Values estimated by a neural network for materials that may not exist.

Task: estimate the ML-r²SCAN+rVV10 result for MoTe2 monolayer in contact with Rh (100).
Answer: work of adhesion W_adh for rigid separation 1.8 J/m^2

Q: What does ML-r²SCAN with HSE06 band edges give for Sb vacancy in Na3SbO3 [I-43m] (in the growth that favours it most) (remark: further charges may be stable)?
A: The ΔH_f (E_F = E_VBM + E_g/2) is 5.0 eV.

Q: What does ML-DFT-r2SCAN give for Nb2OsPtSn2 [I-42d]?
A: The hole effective mass is 0.9 mₑ.

Q: What does ML-DFT-r2SCAN give for the (120) surface of TiSb2Pd2Pt2O14 [P212121] (from the bulk band edges)?
A: The valence band maximum below the vacuum level is 6.7 eV.